Rough figures, taken from calculations and perturbed at random.

The entry for the Si₀.₅Ge₀.₅/Si(001) heterojunction with Sn on an interfacial Ge or Si site (1.69×10¹⁴ per cm²) (remark: the alloy is an ordered stand-in) records the approximate HSE energy to transfer the dopant from the Si₀.₅Ge₀.₅ interior to the interface as about -0.03 eV.
The value we adopt for the approximate HSE06 with spin–orbit coupling conduction band step from In₀.₁₈₇₅Ga₀.₈₁₂₅As to In₀.₄₃₇₅Al₀.₅₆₂₅As₀.₄₃₇₅P₀.₅₆₂₅ of the InGaAs (18.75% In)/In₀.₄₃₇₅Al₀.₅₆₂₅As₀.₄₃₇₅P₀.₅₆₂₅ heterojunction on GaAs(001) is about 0.15 eV.
Applied to the V_Zr-Hᵢ associate in monoclinic ZrO₂ (remark: v_Zr can rearrange into a lower defect), approximate PBE0 gives the association energy (isolated defects minus complex) for V_Zr⁴⁻ + Hᵢ⁺ -> (V_Zr-Hᵢ)³⁻ as about 2.2 eV.
For Co₂MnSi(110) (Fm3̄m)/Cu₃NbSe₄(110) (P4̄3m) (remark: this method failed a lab check: work of separation), the work of interfacial separation expected from approximate r2SCAN+rVV10 is 1.1 J/m^2.
When the F_O-Si_Hf associate in o-HfO₂ (Pca2₁) (remark: some electrons of F_O–Si_Hf(-2) may be the host's own; some electrons of F_O–Si_Hf(-3) may be the host's own) is treated with approximate HSE, the charge-state transition level (2-/3-) referenced to the VBM is 5.67 eV.
Entry for Cmmm Ta5B6(010) on C2/c LuNbO4(010) (remark: this method failed a lab check: work of separation): approximate r2SCAN+rVV10 work of interfacial separation = about 0.88 J/m^2.
Our approximate PBE0 estimate of the association energy (isolated defects minus complex) for Hf_Si⁰ + V_O⁰ -> (Hf_Si-V_O)⁰ for the Hf_Si-V_O associate in α-quartz SiO₂ is 0.10 eV.
Using approximate HSE, we find that the metastable charge-state transition level (-/2-) under the CBM for the Al_Mg-B_Mg associate in periclase (MgO) (remark: Al_Mg–B_Mg(-1) has rearranged away from the named sites; Al_Mg–B_Mg can rearrange into a lower defect) is -0.05 eV.
For a system consisting of the AlAsP (68.75% P)/GaAs heterojunction on GaAs(001), the approximate HSE06 with spin–orbit coupling conduction band step from AlAs₀.₃₁₂₅P₀.₆₈₇₅ to GaAs is 0.18 eV.
Based on approximate r2SCAN (VASP, unrelaxed), the E_seg relative to the bulk for an amorphous Ti₀.₅₀Si₀.₅₀ contact on Si (wide sample 7) with As in place of the Si atom at site 23 in the film (adjacent to 7 Ti and 2 Si) is estimated at about -0.37 eV.
Applied to the F_O-Y_La associate in hexagonal La₂O₃, approximate HSE gives the metastable charge-state transition level (+/0) under the CBM as 0.10 eV.
As for Zr migration by the vacancy mechanism in GeO2 (P42/mnm, rutile, on Ge's site, paired with a vacancy of Ge, charge -4), the migration barrier height along [1 1 0] with approximate r²SCAN comes out at about 3.40 eV.
